Learned estimates of DFT results for real and hypothetical materials (not first-principles results).

Crystal & Symmetry & Case & Functional & Valence band maximum below the vacuum level [eV] \\
\hline
Hg2SiSe4 & P-42m & (201) surface, from the bulk band edges & ML-DFT-r2SCAN & 5.97 \\
LaAc3Se6 & P21/m, no. 11 & (001) facet, from the bulk band edges & ML-DFT-r2SCAN & 4.96 \\
ZnLi4N2S4O8F12 & P21/c, no. 14 & (100) facet, from the bulk band edges & ML-DFT-HSE06 & 9.17 \\
LiCa2AlPHO6 & P-1, no. 2 & (010) facet, from the bulk band edges & ML-DFT-r2SCAN & 5.96 \\
MnBeO2 & I-42d, no. 122 & (102) facet, from the bulk band edges & ML-DFT-r2SCAN & 4.92 \\
BaCrP2O7 & P21/c, no. 14 & (011) facet, from the bulk band edges & ML-r²SCAN+U & 3.51 \\
Ba2HfSnN4 & P2/m, no. 10 & (001) facet, from the bulk band edges & ML-DFT-HSE06 & 1.72 \\
Sr3VCu2AgS13 & P1, no. 1 & (-121) facet, from the bulk band edges & ML-DFT-HSE06 & 5.64 \\
zinc arsenate & P21/c, no. 14 & (010) facet, from the bulk band edges & ML-DFT-r2SCAN & 7.71 \\
ordered Cd0.2Zn0.8Se & I-4m2, no. 119 & (112) facet, from the bulk band edges & ML-DFT-r2SCAN & 5.91 \\
ordered MgTe0.5Se0.5 & Cm, no. 8 & (010) facet, from the bulk band edges & ML-r²SCAN+rVV10 & 6.09 \\
Ba3SnP3 & P21/c & (001) surface, from the bulk band edges & ML-DFT-HSE06 & 2.78 \\